ML estimates for real and hypothetical materials:

ZrTa15Ge2 in Cm, (20-1) surface by ML-r²SCAN → surface energy 2.39 J/m²
TiCo3Al2 in Cmmm, (221) surface by ML-r²SCAN → surface energy 2.43 J/m²
YPtAuCu in F-43m, (110) face by ML-r2SCAN+rVV10 → surface energy 1.22 J/m²
Ca6As5Te in C2/m, (131) face by ML-GGA-PBEsol → surface energy 0.54 J/m²